According to ML-r2SCAN meta-GGA, a neutral iron monovacancy in tetragonal LaFeRh6 in P4/mmm (Fe-rich) has a formation enthalpy of 2.07 eV.

According to ML-r2SCAN meta-GGA, a neutral nitrogen monovacancy in rhombohedral InErN in R-3m (N-rich) has a formation enthalpy of 3.42 eV.

At the ML-r²SCAN+rVV10 level, a neutral antimony monovacancy in rhombohedral Na4SrSb2 in R-3m (Sb-rich) shows a formation enthalpy of 3.60 eV.

According to ML-r²SCAN+rVV10, a neutral vanadium monovacancy in rhombohedral Sn3V4 in R-3m (V-rich) has a formation enthalpy of 1.29 eV.